{"formula": "amorphous 80.2SiO2-13.8Al2O3-6P2O5 (mol%)", "xc": "ML-r²SCAN with HSE06's shift", "remark": "a learned potential made the glass; this method failed a lab check", "estimated Tauc-plot optical bandgap [eV]": 7.08}
{"formula": "triclinic ordered WTeSe0.5S0.5", "sg": "P-1", "xc": "ML-r²SCAN+rVV10", "estimated energy gap [eV]": 0.19}
{"formula": "monoclinic CaP7", "sg": "P21/c", "case": "at 300 kelvin", "xc": "ML-DFT (r2SCAN)", "isotopically pure κph [W m⁻¹ K⁻¹]": 2.02}
{"formula": "MgGe3N4", "sg": "P212121", "xc": "ML-r²SCAN+rVV10", "CBM effective mass [m_0]": 0.44}